Estimates for ideal, clean interfaces

With estimated r2SCAN+rVV10, we obtain for the MoTe₂(001) [P2₁/m]/CrB(111) [Cmcm] interface an interface separation energy of 1.05 J/m2.
With estimated r2SCAN+rVV10, we obtain for the Fe(100) [Im3̄m]/C(0001) [P6₃/mmc] interface an interface separation energy of 0.97 J/m2.
With estimated r2SCAN+rVV10, we obtain for the 4H SiC(0001)A/Rb₂O(111) [Fm3̄m] interface an interface separation energy of 0.57 J/m2.
With estimated r2SCAN+rVV10, we obtain for the TeO₃(0001) [R3̄c]/FeP₂(010) [Pnnm] interface an interface separation energy of 3.96 J/m2.
Calculations on the TaN(101̄1) [P6̄m2]/ThN(110) [Fm3̄m] interface with estimated r2SCAN+rVV10 yield an interface separation energy of 2.6 J/m2.
With estimated r2SCAN+rVV10, we obtain for the CaO₂(001) [I4/mmm]/Mg₃Sb₂(101̄1) [P3̄m1] interface an interface separation energy of 0.65 J/m2.
Calculations on the Mg(0001) [P6₃/mmc]/PdGe(111) [Pnma] interface with estimated r2SCAN+rVV10 yield an interface separation energy of 2.11 J/m2.
Calculations on the BaAl₂O₄(0001) [P6₃22]/GaSb(111)A [F4̄3m] interface with estimated r2SCAN+rVV10 yield an interface separation energy of 0.88 J/m2.
Calculations on the TaIr₃(100) [Pm3̄m]/GaAs(100) [F4̄3m] interface with estimated r2SCAN+rVV10 (remark: this method failed a lab check: work of separation) yield an interface separation energy of 3.86 J/m2.
Calculations on Fm-3m TiN(100) on Pm-3m SrHg(100) with estimated r2SCAN+rVV10 yield an interface separation energy of 1.06 J/m2.
With estimated r2SCAN+rVV10, we obtain for the Ti₂N(110) (anti-rutile structure)–Pd(111) interface (remark: this method has passed no lab check, and failed one on pairs that react) a work of interfacial separation per unit area of 4.33 J/m2.
With estimated r2SCAN+rVV10, we obtain for the ScPd₃(110) [Pm3̄m]/Ag(110) [Fm3̄m] interface an interface separation energy of 3.29 J/m2.